However they are worded, all statements below give machine-learned estimates of the named method's results, not calculations or measurements. Some random noise has been added.

For one S atom in place of a host Si atom placed at the CaSi-on-Si(110) interface (remark: an idealized interface), ML-r2SCAN meta-GGA gives the best-site segregation energy as -2.2 eV.
For the As-on-Ge substitution placed at the Nb3Ge (A15)-on-Ge(110) interface (remark: an idealized interface), the ML-r2SCAN meta-GGA segregation energy (final minus initial energy as the dopant leaves the semiconductor interior for the best interface site) is -1.4 eV.
With exchange and correlation described by ML-r2SCAN meta-GGA, the best-site segregation energy for Ga on a host lattice site at the ZrIr3 (relaxed from COD 1523584)/Si(111) interface (remark: an idealized interface) is -0.7 eV.
This section concerns an interstitial Fe atom at the buried interface of Mo3Si-covered Si(110) (remark: an idealized interface), whose best-site segregation energy in ML-r2SCAN meta-GGA is -3.19 eV.
Next is an interstitial Nb atom at the junction of ScSn2 and Si(110) (remark: an idealized interface), where ML-r2SCAN meta-GGA puts the best-site segregation energy at -1.13 eV.
The segregation energy (negative when the best interface site is more stable than a site inside the semiconductor) obtained with ML-r2SCAN meta-GGA for an extra C atom between lattice sites at the junction of Ni3Ge (Cu3Au type) and Si(111) (remark: an idealized interface) is -1.53 eV.
